Neural-network predictions (not first-principles results):

When a film of Ca(001) on Ta3N5(110) is calculated with ML-r2SCAN+rVV10 (remark: this method failed a lab check), the reversible work per unit area to separate the interface into two free surfaces is 1.77 J/m^2. When a film of Pd(001) on CdF2(111) is calculated with ML-r2SCAN+rVV10 (remark: this method failed a lab check), the reversible work per unit area to separate the interface into two free surfaces is 0.86 J/m^2. When Ba(110) on Ti2N(111) (anti-rutile structure) is calculated with ML-r2SCAN+rVV10 (remark: this method failed a lab check), the reversible work per unit area to separate the interface into two free surfaces is 1.31 J/m^2. When a film of CuPd(110) on Y2SiO5(−111) is calculated with ML-r2SCAN+rVV10 (remark: this method failed a lab check), the reversible work per unit area to separate the interface into two free surfaces is 1.17 J/m^2. We ran ML-r2SCAN+rVV10 on In(101) on Pt2Si(100) (ThH2 structure) (remark: this method failed a lab check) and found that its reversible work per unit area to separate the interface into two free surfaces is 2.18 J/m^2. We ran ML-r2SCAN+rVV10 on a film of La(111) on LaAlO3(10−10) (remark: this method failed a lab check) and found that its reversible work per unit area to separate the interface into two free surfaces is 1.55 J/m^2. When a film of Fe(110) on MoN-terminated MoN(11−20) is calculated with ML-r2SCAN+rVV10 (remark: this method failed a lab check), the reversible work per unit area to separate the interface into two free surfaces is 4.00 J/m^2. We ran ML-r2SCAN+rVV10 on a film of Tl(0001) on MoN(10−11) (remark: this method failed a lab check) and found that its reversible work per unit area to separate the interface into two free surfaces is 1.61 J/m^2. We ran ML-r2SCAN+rVV10 on a film of Nb(110) on Li2SiO3(100) (remark: this method failed a lab check) and found that its reversible work per unit area to separate the interface into two free surfaces is 0.74 J/m^2. We ran ML-r2SCAN+rVV10 on a film of Pt(111) on TiC(001) (remark: this method failed a lab check) and found that its reversible work per unit area to separate the interface into two free surfaces is 3.34 J/m^2. We ran ML-r2SCAN+rVV10 on a film of Sb(0001) on TiSi(110) (remark: this method failed a lab check) and found that its reversible work per unit area to separate the interface into two free surfaces is 0.90 J/m^2. When a film of In(101) on ScN(001) is calculated with ML-r2SCAN+rVV10 (remark: this method failed a lab check), the reversible work per unit area to separate the interface into two free surfaces is 0.96 J/m^2. When a film of RuAl(110) on SrMoO4(001) is calculated with ML-r2SCAN+rVV10 (remark: this method failed a lab check), the reversible work per unit area to separate the interface into two free surfaces is 0.93 J/m^2. When a film of Ni(111) on NiSi(111) is calculated with ML-r2SCAN+rVV10 (remark: this method failed a lab check), the reversible work per unit area to separate the interface into two free surfaces is 3.93 J/m^2. When a film of Sb(0001) on Ta3N5(110) is calculated with ML-r2SCAN+rVV10 (remark: this method failed a lab check), the reversible work per unit area to separate the interface into two free surfaces is 0.48 J/m^2. We ran ML-r2SCAN+rVV10 on Os(0001) on Al-ended LiAlO2(101) (γ-LiAlO2 structure) (remark: this method failed a lab check) and found that its reversible work per unit area to separate the interface into two free surfaces is 1.76 J/m^2. When Ga(010) on C-ended W2C(110) (ζ-Fe2N structure) is calculated with ML-r2SCAN+rVV10 (remark: this method failed a lab check), the reversible work per unit area to separate the interface into two free surfaces is 2.19 J/m^2. We ran ML-r2SCAN+rVV10 on a film of AgMg(110) on CaF2(111) (remark: this method failed a lab check) and found that its reversible work per unit area to separate the interface into two free surfaces is 0.46 J/m^2. When a film of Ta(110) on SrHfO3(001) is calculated with ML-r2SCAN+rVV10 (remark: this method failed a lab check), the reversible work per unit area to separate the interface into two free surfaces is 2.15 J/m^2. When a film of Sn(100) on ReO3(110) is calculated with ML-r2SCAN+rVV10 (remark: this method failed a lab check), the reversible work per unit area to separate the interface into two free surfaces is 0.63 J/m^2. When a film of Pb(111) on B-terminated MoB2(0001) is calculated with ML-r2SCAN+rVV10 (remark: this method failed a lab check), the reversible work per unit area to separate the interface into two free surfaces is 1.47 J/m^2. We ran ML-r2SCAN+rVV10 on a film of Au(111) on rutile-type GeO2(110) (remark: this method failed a lab check) and found that its reversible work per unit area to separate the interface into two free surfaces is 0.73 J/m^2. When a film of Pb(001) on Zr-terminated Zr2SnC(0001) is calculated with ML-r2SCAN+rVV10 (remark: this method failed a lab check), the reversible work per unit area to separate the interface into two free surfaces is 2.57 J/m^2. When Tl(0001) on Ti2N(101) (anti-rutile structure) is calculated with ML-r2SCAN+rVV10 (remark: this method failed a lab check), the reversible work per unit area to separate the interface into two free surfaces is 1.83 J/m^2.